Estimates for ideal, clean interfaces

1. tetragonal MoO2 (100)/YZn (110) interface: ML-predicted r2SCAN+rVV10 work of separation W_sep 2.96 J/m²
2. Ca2Sn (100)/Ca2V2O7 (100) interface: ML-predicted r2SCAN+rVV10 work of separation W_sep 1.4 J/m²
3. trigonal La2O3 (0001)/PdSe (100) interface: ML-predicted r2SCAN+rVV10 work of separation W_sep 0.94 J/m²
4. MgH2 (101)/Si3Ge (210) [diamond structure (310)] interface: ML-predicted r2SCAN+rVV10 work of separation W_sep 1.22 J/m²
5. Ni3Si (110)/TeO3 (0001) interface: ML-predicted r2SCAN+rVV10 (remark: this method failed a lab check: work of separation) work of separation W_sep 4.35 J/m²
6. PtSe2 (0001)/Ac2O3 (0001) interface: ML-predicted r2SCAN+rVV10 (remark: this method failed a lab check: work of separation) work of separation W_sep 0.84 J/m²
7. TmAu (110)/Ta2Se3 (10-1) interface: ML-predicted r2SCAN+rVV10 work of separation W_sep 1.7 J/m²
8. Ta2Te3 (20-1)/Mo (110) interface: ML-predicted r2SCAN+rVV10 work of separation W_sep 1.65 J/m²
9. Pd (001)/N-terminated tungsten carbide-type TaN (10−12): ML-predicted r2SCAN+rVV10 (remark: this method has passed no lab check, and failed one on pairs that react) work of separation W_sep 2.45 J/m²
10. MgAu (111)/TiIr3 (111) interface: ML-predicted r2SCAN+rVV10 work of separation W_sep 2.9 J/m²
11. Aem2 Bi2TeO5(100) on I4/mmm BaO2(001): ML-predicted r2SCAN+rVV10 work of separation W_sep 0.55 J/m²
12. RbLuO2 (10-14)/InN (10-10) interface: ML-predicted r2SCAN+rVV10 work of separation W_sep 0.98 J/m²
13. Ag (001)/OsB2 (210): ML-predicted r2SCAN+rVV10 (remark: this method has passed no lab check, and failed one on pairs that react) work of separation W_sep 2.19 J/m²
14. Ni (111)/MgB4 (001) interface: ML-predicted r2SCAN+rVV10 (remark: this method failed a lab check: work of separation) work of separation W_sep 3.64 J/m²
15. MnPS3 (001)/Li2Te (111) interface: ML-predicted r2SCAN+rVV10 work of separation W_sep 0.27 J/m²
16. TaGe2 (0001)/SrCuAs (11-20) interface: ML-predicted r2SCAN+rVV10 (remark: this method failed a lab check: work of separation) work of separation W_sep 1.77 J/m²
17. RbLuSe2 (11-20)/Th2N2Te (103) interface: ML-predicted r2SCAN+rVV10 work of separation W_sep 0.75 J/m²
18. PrB6 (111)/Ba2MgWO6 (111) interface: ML-predicted r2SCAN+rVV10 (remark: this method failed a lab check: work of separation) work of separation W_sep 1.17 J/m²
19. Mo2GaC (0001)/Pr2O2Te (101) interface: ML-predicted r2SCAN+rVV10 (remark: this method failed a lab check: work of separation) work of separation W_sep 1.73 J/m²
20. Mo (100)/Ba2PbO4 (001) interface: ML-predicted r2SCAN+rVV10 (remark: this method failed a lab check: work of separation) work of separation W_sep 2.61 J/m²
21. SrCl2 (110)/RuIn3 (101) interface: ML-predicted r2SCAN+rVV10 work of separation W_sep 0.63 J/m²
22. TaSi2 (0001)/HoAs (100) interface: ML-predicted r2SCAN+rVV10 work of separation W_sep 1.95 J/m²
23. BaAg5 (11-21)/TiAl (101) interface: ML-predicted r2SCAN+rVV10 work of separation W_sep 2.13 J/m²
24. Im-3m W(110) on P-43m Cu3TaSe4(100): ML-predicted r2SCAN+rVV10 (remark: this method failed a lab check: work of separation) work of separation W_sep 1.64 J/m²
25. NbIr (110)/CoAsS (010) interface: ML-predicted r2SCAN+rVV10 (remark: this method failed a lab check: work of separation) work of separation W_sep 3.37 J/m²
26. Tc (0001)/LaCuOSe (101) interface: ML-predicted r2SCAN+rVV10 (remark: this method failed a lab check: work of separation) work of separation W_sep 2 J/m²
27. F-43m BN(110) on I-42d AgGaTe2(101): ML-predicted r2SCAN+rVV10 work of separation W_sep 0.43 J/m²
28. Cmmm Nb5B6(010) on P63/mmc Os(0001): ML-predicted r2SCAN+rVV10 work of separation W_sep 5.27 J/m²
29. Al3Sc(111) on LaGaO3(010) (orthorhombic perovskite structure): ML-predicted r2SCAN+rVV10 (remark: this method failed a lab check: a work of adhesion's change between two substrates) work of separation W_sep 2.62 J/m²
30. Fm-3m Al(100) on Pm-3m CuAu3(110): ML-predicted r2SCAN+rVV10 work of separation W_sep 2.91 J/m²
31. Ni3Se2 (10-11)/Pt (100) interface: ML-predicted r2SCAN+rVV10 work of separation W_sep 2.49 J/m²
32. Zn (0001)/HfSi (210): ML-predicted r2SCAN+rVV10 (remark: this method has passed no lab check, and failed one on pairs that react) work of separation W_sep 1.88 J/m²